Estimated by a model fitted to DFT

compound & space group & system & method & result \\
\hline
bixbyite In2O3 & - & interstitial Co, q = 0 & ML-r2SCAN & migration barrier 0.58 eV \\
BN & - & Co_i(+3), hexagonal & ML-predicted HSE06 & long-range migration barrier 0.74 eV \\
wurtzite BeO & - & Ge in interstitial configuration in the +4 charge state & estimated r2SCAN & migration barrier 2.93 eV \\
Nb & Im-3m & vacancy-mediated silver diffusion, bcc, on Nb's site, paired with a vacancy of Nb & ML-predicted r2SCAN & migration barrier 1.06 eV \\
Si & - & Si-site N with an adjacent Si vacancy [+2], diamond-cubic & ML-predicted r2SCAN & activation energy for migration 2.51 eV \\
ZnTe & F-43m & In migration by the interstitial mechanism, zinc-blende, charge +1 & surrogate HSE06 & hopping barrier for long-range diffusion 1.07 eV \\
InGaZnO4 & - & diffusing Pt interstitials in the +1 charge state, ordered crystalline & surrogate r2SCAN & hopping barrier for long-range diffusion 0.98 eV \\
θ-Al2O3 & - & P_O–V_O complex [+1] & ML-predicted r2SCAN & activation energy for migration 2.81 eV \\
C & Fd-3m & interstitial Zn atom, q = +2, diamond-cubic & surrogate HSE06 & migration barrier 1.27 eV \\
hexagonal silicon carbide & P6$_{3}$mc, #186 & vanadium–vacancy pair moving on the Si sublattice, 4H, net charge 0 & surrogate DFT (r2SCAN) & migration barrier 5.08 eV \\
GaSb & - & interstitial Ti carrying total charge +1, zinc-blende & ML-estimated HSE06 & energy barrier for diffusion (excluding formation) 1.36 eV \\
SiO2 & P3221 & Cu atom at an interstitial site in charge state 0, α-quartz & ML-predicted HSE06 & migration enthalpy 0.12 eV \\
TiC & Fm-3m & Se hopping via vacancies, rock-salt, on Ti's site, paired with a vacancy of Ti & surrogate r2SCAN & migration barrier 4.98 eV \\
anatase TiO2 & - & +1 state of I on interstitial sites & surrogate HSE06 & diffusion barrier 1.07 eV \\
zinc-blende gallium monophosphide & F-43m & vanadium interstitial migration, q = +2 & estimated hybrid DFT (HSE06) & migration barrier 1.51 eV \\
MgO & Fm-3m & 0 state of Te_O bound to a nearest-neighbour O vacancy, rock-salt & surrogate r2SCAN & migration barrier 4.85 eV \\